None of the values below was calculated or measured; each is a machine-learned estimate of what the named method would yield. Some random noise has been added.

Question: For Si on a host lattice site at the interface that Ge(001) forms with amorphous Ga2O3 (remark: an idealized interface; a learned potential made the glass), what is the bulk-to-interface segregation energy in ML-predicted r2SCAN? Answer: -1.83 eV.
Evaluating the dopant segregation energy (positive if the dopant prefers the semiconductor interior to every interface site) for substitutional As at the boundary between SiGe(001) and a film of Ti2Pd3 (remark: an idealized interface) with ML-predicted r2SCAN gives about -1.4 eV.
For a system consisting of Mo at an interstitial site at the interface that Si(001) forms with Ir (remark: an idealized interface), the ML-predicted r2SCAN segregation energy (energy change on moving the dopant from inside the semiconductor to its most stable interface site) is -2.47 eV.
The ML-predicted r2SCAN prediction for the dopant segregation energy of the Ba/Si(001) interface with the P-on-Si substitution (remark: an idealized interface) is -0.87 eV.
This section concerns the NiGe (MnP type)/Ge(001) heterointerface hosting the Sb-on-Ge substitution (remark: an idealized interface), whose segregation energy (final minus initial energy as the dopant leaves the semiconductor interior for the best interface site) in ML-predicted r2SCAN is -1.5 eV.
Note that the ML-predicted r2SCAN segregation energy (minimum dopant energy over interface sites minus its energy within the semiconductor) for the Zr interstitial at the interface between CoSi2 and SiGe(110) (remark: an idealized interface) is about -3.2 eV.
